Q: What does ML-hybrid DFT (HSE06) give for K3GdV2O8 [P-3m1]?
A: The below-bandgap Fresnel reflectance is 0.073.

Task: estimate the ML-hybrid DFT (HSE06) result for Ba2SiS2Se2 [P21/m, No. 11].
Answer: below-bandgap Fresnel reflectance 0.134

Q: What does ML-hybrid DFT (HSE06) give for SrZnPH [P4/nmm]?
A: The below-bandgap Fresnel reflectance is 0.210.

Task: estimate the ML-r2SCAN+U and HSE06 result for C12H15Cl3NO5P [P21, No. 4].
Answer: below-bandgap Fresnel reflectance 0.0533

Q: What does ML-hybrid DFT (HSE06) give for Y2MoO3(TeO3)3 [P-1, No. 2]?
A: The below-bandgap Fresnel reflectance is 0.118.

Q: What does ML-hybrid DFT (HSE06) give for Ni2Al3CrO8 [R-3m, No. 166]?
A: The below-bandgap Fresnel reflectance is 0.099.

Q: What does ML-PBEsol+U give for Tm3CrO6 [R-3]?
A: The below-bandgap Fresnel reflectance is 0.126.

Q: What does ML-DFT (r2SCAN) give for Mg2Ge2AsP3 [C2, No. 5]?
A: The below-bandgap Fresnel reflectance is 0.246.

Task: estimate the ML-hybrid DFT (HSE06) result for NiSi2B29As31 [Cm, No. 8].
Answer: below-bandgap Fresnel reflectance 0.264

Task: estimate the ML-hybrid DFT (HSE06) result for Y3BrNO6 [P1].
Answer: below-bandgap Fresnel reflectance 0.094

Q: What does ML-hybrid DFT (HSE06) give for AlV(P2O7)2 [P1, No. 1]?
A: The below-bandgap Fresnel reflectance is 0.080.

Q: What does ML-hybrid DFT (HSE06) give for BaZnPF [P4/nmm, No. 129]?
A: The below-bandgap Fresnel reflectance is 0.178.

Task: estimate the ML-DFT (r2SCAN) result for CsUTlOsClO6 [P21/m, No. 11].
Answer: below-bandgap Fresnel reflectance 0.130

Task: estimate the ML-hybrid DFT (HSE06) result for BaSrGa4O8 [Imm2, No. 44].
Answer: below-bandgap Fresnel reflectance 0.078

Task: estimate the ML-hybrid DFT (HSE06) result for BiRhWO6 [P3].
Answer: below-bandgap Fresnel reflectance 0.179

Q: What does ML-hybrid DFT (HSE06) give for WV2Te6 [P3m1]?
A: The below-bandgap Fresnel reflectance is 0.361.

Q: What does ML-r2SCAN+U and HSE06 give for AlTa3N6 [P-4m2]?
A: The below-bandgap Fresnel reflectance is 0.239.

Q: What does ML-hybrid DFT (HSE06) give for Li8Re4Br3Cl21 [P-1, No. 2]?
A: The below-bandgap Fresnel reflectance is 0.086.

Task: estimate the ML-hybrid DFT (HSE06) result for CaZn2NiF8 [I-4, No. 82].
Answer: below-bandgap Fresnel reflectance 0.0409

Task: estimate the ML-hybrid DFT (HSE06) result for SrGa2O2S2 [Cccm, No. 66].
Answer: below-bandgap Fresnel reflectance 0.109

Q: What does ML-r2SCAN+U and HSE06 give for Li2ThN2 [P-3m1, No. 164]?
A: The below-bandgap Fresnel reflectance is 0.173.

Task: estimate the ML-hybrid DFT (HSE06) result for Bi2YGaO6 [P21/c, No. 14].
Answer: below-bandgap Fresnel reflectance 0.158

Q: What does ML-r2SCAN+U and PBEsol+U give for SrFeYbO6 [P312]?
A: The below-bandgap Fresnel reflectance is 0.231.

Q: What does ML-r2SCAN and r2SCAN+rVV10 give for molybdenum tetrafluoride oxide (MoOF4) [I4, No. 79]?
A: The below-bandgap Fresnel reflectance is 0.0569.